Neither calculated nor measured, every value below is a machine-learned model's estimate of what the named method would find. Some random noise has been added.

For a system consisting of MnP-type PdSi(011) coated with La(111), with Mg at a dose of 3.4e14 cm^-2 at the boundary (remark: this method has passed no lab check, and failed one on pairs that react), the estimated r2SCAN+rVV10 relaxed separation work (lower of the values for leaving the impurity on the film or on the substrate) is 3.0 J/m2.
Our estimated HSE06 estimate of the attachment energy (one extra neutral interstitial joining a neutral cluster, positive if bound) for the defect in germanium made by adding an extra Cl atom between lattice sites to a vacancy with four P on neighbouring lattice sites is about 1.8 eV.
With the estimated HSE06 functional, the neutral-interstitial binding energy for the vacancy-dopant cluster Zn2V in silicon with the Zn_i defect attached works out to about 3.41 eV.
Evaluating the relaxed separation work (lower of the values for leaving the impurity on the film or on the substrate) for an interface holding 8.4e14 atoms/cm² of O between Cr(110) and GeO2(110) (rutile structure) (remark: not checked against measurements) with estimated r2SCAN gives 0.7 J/m2.
For the segregation energy (negative when the best interface site is more stable than a site inside the semiconductor) for Se substituting for Si at the interface of W5Si3 on Si(111) (remark: an idealized interface), the estimated r2SCAN value is -1.58 eV.
The estimated r2SCAN+rVV10 relaxed work of separation (cost per unit area of detaching the film, with the impurity on the more favourable face) for Ni(111) in contact with BaF2(111) (fluorite structure) across an interface containing an amount of B equivalent to 2/3 ML (remark: this method failed a lab check: a work of adhesion's change between two substrates) is 0.93 J/m2.
The estimated HSE06 prediction for the pair binding energy (neutral charge states, negative if unbound) of Ni occupying one Al site immediately neighbouring Na substituting for Al in zinc-blende AlAs is about 0.66 eV.
The table lists the estimated HSE06 overall cluster binding energy (all species neutral, positive when more stable than the fully separated parts) for the vacancy-centred Mg2In2V cluster in silicon as about 6.9 eV.
For the Zn interstitial located at the SiGe(110)/Ni2Si boundary (remark: an idealized interface), the solute segregation energy (energy with the dopant at its preferred interface site less that with it in the semiconductor) expected from estimated r2SCAN is -2.17 eV.
Going by estimated HSE06, the neutral-state binding energy for Al2O3 (C2/m) with the vanadium interstitial sitting right next to the S_O substitutional defect should be 0.28 eV.
Method: estimated r2SCAN; property: dopant segregation energy (best interface site relative to the semiconductor interior, negative if the interface is preferred); structure: a single Se atom replacing Si at the interface of AuZn (relaxed from COD 1510322) on Si(110) (remark: an idealized interface); value: about -2.1 eV.
In the estimated r2SCAN+rVV10 description of the Sn(100)/tugarinovite-type MoO2(100) stack with S at 7.3 atoms per nm² between the layers (remark: this method has passed no lab check, and failed one on pairs that react), the relaxed work of separation (impurity left on the energetically preferred surface) is 1.20 J/m2.
